Estimates, from a fitted model

Typical ML-estimated band gap of CdO<sub>3</sub>P: 5.01 eV

CeKSiTe<sub>4</sub>'s room-temperature ML-estimated band gap is 1.59 eV.

material=Cd<sub>3</sub>Se<sub>4</sub>Zn, property=ML-estimated energy gap, value=1.89 electronvolts

Caption: BiO<sub>10</sub>Sr<sub>4</sub>Y<sub>3</sub> unit cell. ML-estimated ε_0: 24.

// GeNi<sub>7</sub>: ML-estimated formation enthalpy is -0.18 eV/at.

The ML-estimated static dielectric constant of GdZrNbO6 is of order 30.8.

Meanwhile, the ML-estimated refractive index of RbHgCl3 is 1.7.

Near room temperature, the ML-estimated heat of formation of Ag<sub>3</sub>C<sub>2</sub> is 0.8 eV/atom.